Properties predicted by machine learning for materials that may not exist (not simulated directly):

[ML-RPBE] hafnium tungsten silicide Hf₉W₄Si (P6₃/mmc, hexagonal), (101̄0) face: adsorption energy of O by RPBE = -3.27 eV
[ML-BEEF-vdW, on RPBE's structures] titanium tin selenide Ti₅Sn₃Se (P6₃/mcm, hexagonal), (0001) face: adsorption energy of CO by BEEF-vdW = -2.31 eV
[ML-r2SCAN meta-GGA] mercury beryllium selenide HgBeSe₂ (P3̄, trigonal), (0001) face: adsorption energy of F by r2SCAN = 0.78 eV
[ML-RPBE] La3RhSe2 (I4/mmm), (001) surface: adsorption energy of CO by RPBE = -0.84 eV
[ML-RPBE] Ba1 Ge1 O6 Te1(21̄1̄2) surface (P312, trigonal): adsorption energy of CO by RPBE = -0.45 eV
[ML-RPBE] palladium gallium arsenide Pd₂GaAs (Cmcm, orthorhombic), (010) face: adsorption energy of OH by RPBE = 0.29 eV
[an ML model of the study of adsorption in HSE06+D4 (starting from r2SCAN's structures)] lanthanum copper telluride LaCu₃Te₃ (R3̄, rhombohedral), (0001) face: adsorption energy of H by HSE06+D4 = 1.15 eV
[ML-RPBE] C1 Sb1 Te2(0001) surface (P6₃/mmc, hexagonal): adsorption energy of CO by RPBE = 0.05 eV